Estimated by a model fitted to DFT

| crystal | functional | remark | ideal work of separation (W_sep) [J/m2] |
|---|---|---|---|
| Hf(101̄1)/CaF₂(111) interface | ML-predicted r²SCAN+rVV10 | this method failed a lab check: work of separation | 0.81 |